Values estimated by a neural network for known or invented materials (not simulated directly).

Calculations on triclinic Gd$_3$Lu$_5$S$_{12}$ (P$\bar{1}$, No. 2) (300 K) with ML-r2SCAN yield a monoisotopic lattice thermal conductivity of 2.69 W/mK. Calculations on Li on Cd's site in CdAlSbTe (R3m) with ML-DD-RSH-CAM (remark: further charges may be stable) yield a (−/0) acceptor level above the valence band of 0.06 eV.